# Estimates from a network trained on simulations for materials that may not exist

(2-1-12) ordered In0.75Ga0.25As surface (P3112, no. 151) | an ML model of the study of adsorption in HSE06 (starting from r2SCAN's structures) | adsorption energy E_ads of S at the HSE06 level 0.03 eV
ScAsSe3O (P-1), H on O's site | ML-DD-RSH-CAM (remark: further charges may be stable) | E(+/0) - E_VBM 1.24 eV
Hf11N6O2 (R3m), (11-20) surface | an ML model of the study of adsorption in HSE06+D4 (starting from r2SCAN's structures) | HSE06+D4 adsorption energy of hydrogen -1.36 eV
Au(100)/α-In2Se3 monolayer (tetrahedral In down) contact | ML-r2SCAN+rVV10 with HSE06 band edges (remark: this method failed a lab check) | Schottky barrier height for electrons 0.42 eV
(211) pyrochlore Mn2Y2O7 surface | ML-r2SCAN+U | surface energy per unit area 1.91 J/m^2
amorphous GaAsSbSe (atomic ratio Ga:As:Sb:Se = 33:13:24:30) | ML-r2SCAN with HSE06's shift (remark: a learned potential made the glass; this method failed a lab check) | predicted Eg (Tauc) 0.72 eV
GeTe(100) (Fm-3m)/CsF(100) (Fm-3m) | ML-r2SCAN+rVV10 with HSE06 band edges | VBM of GeTe relative to CsF 2.83 eV
K2CdGeS4 (P21), temperature: 300 | ML-r2SCAN+rVV10 | isotopically pure average lattice thermal conductivity at 300 K (r2SCAN, BTE) 0.60 W m⁻¹ K⁻¹
C12H15NO2 (P21, no. 4) | ML-r2SCAN | static dielectric constant ε0 3.68
Hf2ON2 (P1, no. 1), Br substitutional on O (Br_{O}) | ML-r2SCAN with HSE06 band edges (remark: further charges may be stable) | E(+/0) - E_VBM 3.05 eV
Bi7LaSe12 (R-3c, no. 167) | ML-r2SCAN | formation enthalpy -0.65 eV per atom
NbC contact to GaN(000-1) | ML-r2SCAN | γ_int -0.31 J/m^2
TaMgSm2O6 (P4/mmm, no. 123) | ML-HSE06 (remark: 4f levels left out) | predicted E_gap 0.13 eV
NbY6AsO14 (C2/c, no. 15) | ML-HSE06 | optical dielectric constant 3.99
GeMg3Lu4 (Pmm2), (001) surface | ML-RPBE | energy of adsorption of CO (GGA-RPBE) -1.98 eV
MgSr2BaSe4 (Cmcm, no. 63) | ML-HSE06 | predicted E_gap 2.93 eV